Neural-network predictions for real and hypothetical materials (not calculations):

Calculations on the Pd2Si/InAs(110) contact with ML-r²SCAN yield a γ_int of 0.84 J m⁻². With ML-r²SCAN, we obtain for the Ti4P3/Si(110) contact, with interfacial Sb a γ_int of 1.17 J m⁻². Calculations on the ScSn2/ZnTe(001) contact with ML-r²SCAN yield a γ_int of -0.07 J m⁻². Calculations on the Ti2Ga/6H-SiC(000-1) contact with ML-r²SCAN yield a γ_int of 1.12 J m⁻². Calculations on the VP4/CdS(0001) contact with ML-r²SCAN yield a γ_int of 0.92 J m⁻². With ML-r²SCAN, we obtain for the Ta2Si/β-Ga2O3(001) contact a γ_int of 0.46 J m⁻². With ML-r²SCAN, we obtain for the LaZn/In2AsP(001) contact a γ_int of -1.96 J m⁻². Calculations on Sc2Pt on AlN(0001) with ML-r²SCAN yield a γ_int of 1.35 J m⁻². Calculations on the NbO/AlAs(001) contact with ML-r²SCAN yield a γ_int of -0.80 J m⁻². Calculations on the Zr2Si/BeTe(001) contact with ML-r²SCAN yield a γ_int of 0.57 J m⁻². With ML-r²SCAN, we obtain for NiSb on c-BN(110) a γ_int of 3.73 J m⁻². Calculations on PtBi on SiGe(001) with ML-r²SCAN yield a γ_int of 0.07 J m⁻².